Estimates for ideal, clean interfaces

{"compound": "tetragonal InGaSb2(001) [zincblende (100)] on hexagonal BeO(11-20)", "method": "ML-predicted r2SCAN+rVV10", "work of separation [J/m²]": 0.49}
{"compound": "R-3m GeSb2Te4(0001) on Cmc21 BaZnF4(110)", "method": "ML-predicted r2SCAN+rVV10", "work of separation [J/m²]": 0.25}
{"compound": "tetragonal NbP(001) on trigonal SiO2(10-11)", "method": "ML-predicted r2SCAN+rVV10", "remark": "this method failed a lab check: work of separation", "work of separation [J/m²]": 3.2}
{"compound": "cubic FeNi3(110) on Cu3Au-type HfIr3(110)", "method": "ML-predicted r2SCAN+rVV10", "work of separation [J/m²]": 4.38}
{"compound": "cubic MgPd(110) on rhombohedral NaRhO2(10-14)", "method": "ML-predicted r2SCAN+rVV10", "remark": "this method failed a lab check: work of separation", "work of separation [J/m²]": 1.85}
{"compound": "CsCl-type TiRe(110) on pyrochlore Bi2Ir2O7(110)", "method": "ML-predicted r2SCAN+rVV10", "work of separation [J/m²]": 4.4}
{"compound": "cubic LaRu2(111) on monoclinic Pt3Si(11-1)", "method": "ML-predicted r2SCAN+rVV10", "work of separation [J/m²]": 3.59}
{"compound": "La(001) in contact with CoSi2(111) (fluorite type)", "method": "ML-predicted r2SCAN+rVV10", "remark": "this method has passed no lab check, and failed one on pairs that react", "work of separation [J/m²]": 3.34}
{"compound": "I4/mcm Ta5Si3(101) on R-3c Cr2O3(01-12)", "method": "ML-predicted r2SCAN+rVV10", "remark": "this method failed a lab check: work of separation", "work of separation [J/m²]": 2.8}
{"compound": "body-centered cubic Mo(100) on orthorhombic Ba3P4(100)", "method": "ML-predicted r2SCAN+rVV10", "remark": "this method failed a lab check: work of separation", "work of separation [J/m²]": 3}
{"compound": "trigonal Ti3O(0001) on face-centered cubic Au(111)", "method": "ML-predicted r2SCAN+rVV10", "work of separation [J/m²]": 4.67}
{"compound": "Au(111) in contact with Ti-ended Ti5Si3(10−11) (Mn5Si3 type)", "method": "ML-predicted r2SCAN+rVV10", "remark": "this method has passed no lab check, and failed one on pairs that react", "work of separation [J/m²]": 3.2}
{"compound": "tetragonal YSi2(103) on tetragonal Pt2Si(112)", "method": "ML-predicted r2SCAN+rVV10", "work of separation [J/m²]": 2.49}
{"compound": "cubic LaZn(100) on bct In(101)", "method": "ML-predicted r2SCAN+rVV10", "work of separation [J/m²]": 2}
{"compound": "trigonal NiTe2(0001) on tetragonal LuVO4(100)", "method": "ML-predicted r2SCAN+rVV10", "remark": "this method failed a lab check: work of separation", "work of separation [J/m²]": 0.36}
{"compound": "β-Ta2N(10-10) on hexagonal MoS2(0001)", "method": "ML-predicted r2SCAN+rVV10", "remark": "this method failed a lab check: work of separation", "work of separation [J/m²]": 1.37}
{"compound": "Pnma GeSe(100) on I-42d CuInTe2(001)", "method": "ML-predicted r2SCAN+rVV10", "work of separation [J/m²]": 0.27}
{"compound": "V(110) in contact with C(001) (diamond structure)", "method": "ML-predicted r2SCAN+rVV10", "remark": "this method failed its lab check", "work of separation [J/m²]": 5.22}
{"compound": "hexagonal PtSb(10-10) on stannite-type Ag2ZnSnS4(001)", "method": "ML-predicted r2SCAN+rVV10", "remark": "this method failed a lab check: work of separation", "work of separation [J/m²]": 0.79}
{"compound": "B1 NdTe(100) on A-Nd2O3(0001)", "method": "ML-predicted r2SCAN+rVV10", "remark": "this method failed a lab check: work of separation", "work of separation [J/m²]": 0.94}
{"compound": "cubic TiRu(111) on pyrochlore Bi2Ru2O7(111)", "method": "ML-predicted r2SCAN+rVV10", "work of separation [J/m²]": 3.7}
{"compound": "3C-Ag(111) on hexagonal WN(10-10)", "method": "ML-predicted r2SCAN+rVV10", "work of separation [J/m²]": 1.19}
{"compound": "antifluorite Rh2P(111) on tetragonal Ba2HfS4(001)", "method": "ML-predicted r2SCAN+rVV10", "remark": "this method failed a lab check: work of separation", "work of separation [J/m²]": 1.09}
{"compound": "trigonal Er2O2Se(0001) on cubic BAs(111)B", "method": "ML-predicted r2SCAN+rVV10", "work of separation [J/m²]": 1.46}
{"compound": "Pnnm Zr2Se(100) on Pm-3m HoMg(110)", "method": "ML-predicted r2SCAN+rVV10", "work of separation [J/m²]": 1.75}
{"compound": "orthorhombic PtGe2(110) on cubic HfN(100)", "method": "ML-predicted r2SCAN+rVV10", "work of separation [J/m²]": 1.82}
{"compound": "Fm-3m Th(110) on P4/mbm Mo3B2(201)", "method": "ML-predicted r2SCAN+rVV10", "work of separation [J/m²]": 3.32}
{"compound": "Pm-3m AuZn(100) on Fm-3m Pt(111)", "method": "ML-predicted r2SCAN+rVV10", "work of separation [J/m²]": 3.89}
{"compound": "B2 TlCl(110) on tetragonal Ag2BaGeS4(110)", "method": "ML-predicted r2SCAN+rVV10", "work of separation [J/m²]": 0.59}
{"compound": "R-3m Ca2Pt3O8(0001) on Fm-3m ZrO2(111)", "method": "ML-predicted r2SCAN+rVV10", "work of separation [J/m²]": 0.64}
{"compound": "bct In(101) on CuAu-type NbIr(100)", "method": "ML-predicted r2SCAN+rVV10", "work of separation [J/m²]": 3.41}
{"compound": "orthorhombic Ru2Si(010) on cubic TiN(100)", "method": "ML-predicted r2SCAN+rVV10", "work of separation [J/m²]": 2.95}